Machine-learning estimates, not calculations

ML-estimated r2SCAN gives Ir-site Nb with an adjacent Ir vacancy in fcc Ir a diffusion barrier of 2.44 eV.
ML-estimated r2SCAN gives Ru on Nb moving with a neighbouring V_Nb in bcc Nb a migration barrier of 1.51 eV.
ML-HSE06 gives the P_W-Zr_W complex in 2H-WSe2 in P63/mmc (remark: shallow levels aren't counted) a thermodynamic -2/-3 level above the valence band of 1.15 eV.
estimated HSE06 gives a Cl atom at an interstitial site next to an extra, interstitial O atom in Ge-I a neutral binding energy of 0.51 eV.
ML-HSE06 gives the nearest-neighbour configuration of Se on the N sublattice and substitutional Zr on the Si site in β-Si3N4 (remark: shallow levels aren't counted) a (-1/-2) level measured from the valence band maximum of 5.34 eV.
surrogate HSE06 predicts that a complex of tungsten on the beryllium site and a chlorine atom at an interstitial site in wurtzite BeO has a binding energy, neutral complex from neutral partners of 2.6 eV.
surrogate r2SCAN predicts that diffusing Ta interstitials in the +2 charge state in θ-Al2O3 has a migration energy of 1.24 eV.
ML-predicted HSE06 gives the Mo_Al-H_i complex in zinc-blende AlAs a binding energy (positive if they attract) (Mo_Al(+1) + H_i(+1) → Mo_Al–H_i(+2)) of -0.04 eV.